Estimated by a model fitted to DFT

Q: What does surrogate r²SCAN+rVV10 give for zinc indium selenide (100) with a potassium manganese fluoride (100) overlayer?
A: The work of separation is 0.3 J/m².